A fitted model's guesses for possibly hypothetical materials (not first-principles results):

ML-r2SCAN predicts that LaBi2SbS6 [P2_1/m, No. 11] has a static εr of 46.3. ML-r²SCAN, with HSE06's ε∞ gives CsKHgPbO4 [P-1, No. 2] a static εr of 8.3. ML-r2SCAN gives AlV2InO8 [R-3, No. 148] a static εr of 9.8. ML-r²SCAN and HSE06 gives CaAuO2(O2) [Cm, No. 8] a static εr of 9.7. ML-r²SCAN and r²SCAN+rVV10 gives Ag2SiTe2S [Cmc2_1, No. 36] a static εr of 12.0. ML-r²SCAN and r²SCAN+rVV10 predicts that Na2YLuP4S12 [P2_1/m, No. 11] has a static εr of 9.0. ML-r2SCAN predicts that TlSbO4 [P-1, No. 2] has a static εr of 15.9. ML-HSE06 gives LaLu3Sc4O12 [Pm, No. 6] a static εr of 27.1. ML-r²SCAN+U, with HSE06's ε∞ gives Rb4CoSe3 [Cc] a static εr of 7.5. ML-r2SCAN gives ordered Na1.5K0.5O [Pnma, No. 62] a static εr of 8.9. ML-r²SCAN and r²SCAN+rVV10 predicts that MgAs2S4 [P1] has a static εr of 13.1. ML-r²SCAN and r²SCAN+rVV10 predicts that NdPoCl [P4/nmm, No. 129] has a static εr of 17.3. ML-r²SCAN+rVV10 and HSE06 gives Na5H4MnN2O5 [P-1, No. 2] a static εr of 6.38. ML-r2SCAN gives Mg2GeO4 [I4/mmm, No. 139] a static εr of 24.0. ML-r2SCAN predicts that AgCoSe2 [R-3m, No. 166] has a static εr of 14.8. ML-r2SCAN predicts that Cd2Te3O8 [C2/c, No. 15] has a static εr of 16.4. ML-HSE06 predicts that In2SiTe [I-42d, No. 122] has a static εr of 14.6. ML-r²SCAN+D4 gives Hf3SeS2O12 [C2/m, No. 12] a static εr of 13.0. ML-r²SCAN+U and HSE06 predicts that CrZrSbO6 [P4_2nm, No. 102] has a static εr of 14.8. ML-r²SCAN and PBEsol+U predicts that VGaO4 [Pc, No. 7] has a static εr of 5.36. ML-r²SCAN+U and HSE06 predicts that Sc2V2O7 [P-1, No. 2] has a static εr of 18.8. ML-r²SCAN+U and HSE06 gives BeO [P6_222, No. 180] a static εr of 6.9. ML-r²SCAN+U and HSE06 gives MnIn2GaO6 [P-6m2, No. 187] a static εr of 14.1. ML-r²SCANh predicts that CaTiO3 [Pna21] has a static εr of 92.